| Formula | Space group | Method | Interband part of Im ε(ω) at a photon energy of 2 eV |
|---|---|---|---|
| Cu2Au4WP | #166 | ML-r2SCAN meta-GGA | 23.2 |
| PdCuZn2 | #123 | ML-r2SCAN meta-GGA | 3.56 |
| LaSn8Sb6 | #148 | ML-r2SCAN+rVV10 | 30.7 |
| Pt2CuBe | #166 | ML-r2SCAN meta-GGA | 15.6 |
| La2RhSi2 | #189 | ML-r2SCAN meta-GGA | 17.8 |
| ordered CuTa0.5Nb0.5S3 | #225 | ML-r2SCAN meta-GGA | 12.7 |
| Zn3La3Pd4 | #38 | ML-r2SCAN meta-GGA | 13.8 |
| Ba3Ti2O6 | #139 | ML-r2SCAN meta-GGA | 0.93 |
| Ag6Mn | #12 | ML-r2SCAN meta-GGA | 5.01 |
| ScLa5 | #123 | ML-r2SCAN meta-GGA | 22.0 |
| Co3RhZn8 | #160 | ML-r2SCAN meta-GGA | 21.7 |
| La6PtAg | #139 | ML-r2SCAN meta-GGA | 20.5 |
| CsRb4KBi2 | P-6m2 | ML-r2SCAN+rVV10 | 4.91 |
| La21Ga9WN7 | #146 | ML-r2SCAN meta-GGA | 18.5 |
| CaPd5Sn2 | I4/mmm | ML-r2SCAN meta-GGA | 14.7 |
| HfTaSb | I4/mmm | ML-r2SCAN meta-GGA | 20.2 |
| Mg6FeBi2 | #164 | ML-r2SCAN meta-GGA | 27.3 |
| Mg3ZrRu4 | R-3m | ML-r2SCAN meta-GGA | 10.5 |
| Y12Ge2Te3PtO6 | #10 | ML-r2SCAN meta-GGA | 6.9 |
| ErMnNi4 | F-43m | ML-r2SCAN meta-GGA | 21.3 |
| Ni2PdZn6 | #187 | ML-r2SCAN meta-GGA | 12.1 |
| Ho5Ga2As | I4/mcm | ML-r2SCAN meta-GGA | 15.4 |
| Hf11CoGe3 | #12 | ML-r2SCAN meta-GGA | 20.3 |
| YCaIn | #194 | ML-r2SCAN meta-GGA | 16.5 |